Compound & Symmetry & Method & Predicted VBM–CBM gap [eV] \\
\hline
Y$_6$Te$_3$As$_8$Se$_3$ & R3m & ML-r2SCAN+rVV10 & 0.00 \\
Hg$_4$S$_3$Se & Pmn2$_1$ & ML-r2SCAN+rVV10 & 0.00 \\
Zr$_4$CuSn & I422 & ML-DFT-r2SCAN & 0.00 \\
Hf$_4$GaN$_2$ & P6$_3$/mmc & ML-DFT-r2SCAN & 0.00 \\
ZrTiIrAl & F-43m & ML-DFT-r2SCAN & 0.26 \\
K$_4$Cu$_3$Br$_{10}$ & I4/mmm & ML-r2SCAN+U+rVV10 & 0.00 \\
Hg$_3$MgTe$_4$ & I$\bar{4}$2m & ML-r2SCANh & 0.83 \\
La$_3$Rh$_4$In$_4$ & Immm & ML-DFT-r2SCAN & 0.00 \\